# Properties predicted by machine learning for possibly hypothetical materials

ML-r2SCAN run on Zr9Ge3Se20F8 (Cc) finished: estimated electronic band gap = 1.24 eV